A fitted model's guesses for known or invented materials:

crystal & space group & system & functional & result \\
\hline
Ca2Pt8Pd & No. 187 & (0001) slab & ML-RPBE & CO adsorption energy (RPBE) -1.9 eV \\
Hf5Ce3C8 & No. 166 & (01-12) slab & ML-RPBE & RPBE-calculated hydrogen adsorption energy ΔE_H* -0.8 eV \\